- Cr4Sn3GeBi8 (P-6m2): ML-r²SCAN+U longitudinal sound velocity 2.95 km/s
- Cd2SnAs4 (Pnma), at T = 300 K: ML-r²SCAN+rVV10 ω at 50% κph accumulation 24.2 cm-1
- TlZnSbCl6 (P312): ML-r²SCAN+rVV10 hole effective mass in the ab plane 1.86 m0
- Y3Sb6Pt16Au8 (C2/m): ML-r²SCAN L* (CIELAB colour) 78.9
- La2Y8Tl6Rh9S16 (R3m): ML-r²SCAN ε″ (interband, 1.25 eV) 7.6
- NaCa2ClO6 (P21/c): ML-r²SCAN highest LO frequency of the IR-active modes 893 cm-1
- TiPt8 on Ge(111): ML-r²SCAN with HSE06 band edges (remark: this method failed a lab check) p-type barrier height -0.04 eV
- EuSbH (P4/nmm): ML-rev-vdW-DF2 D_calc 7.18 g/cm3
- B8P4Br6 (P-1): ML-r²SCAN with spin–orbit coupling spin-splitting coefficient αCB 0.0000 eV Å
- RbLiF2 (Cmcm): ML-HSE06 αe 3.77 Å³ per formula unit
- TaAl3 on Si(111), with segregated Sb: ML-r²SCAN with HSE06 band edges (remark: this method failed a lab check) p-type barrier height 0.77 eV
- C8H2Ca2O6 (R-3): ML-r²SCAN+rVV10 net magnetic moment μ 0.000 Bohr magnetons per atom
- BaPdAuAl2 (P4/nmm): ML-r²SCAN ε″ (interband, 1.25 eV) 29.2
- Zn2Pt2B (Cmmm): ML-r²SCAN imaginary relative permittivity (2nk) at 633 nm 13.3
- Sm2MoCoO6 (C2/m): ML-r²SCAN+U transverse sound velocity 2.95 km/s
- Sr3Ir2In3 (C2/m): ML-r²SCAN elastic stiffness C13 27 GPa